A fitted model's guesses for materials that may not exist

ML-r2SCAN+rVV10 run on tetragonal La2O2Te(103) grown on rhombohedral CdCl2(0001) (remark: this method failed a lab check) finished: interface separation energy = 0.28 J m⁻²
ML-r2SCAN+rVV10 run on Cs4Tl3Te4O2 (P63/mmc, #194) finished: shear modulus G = 9.1 GPa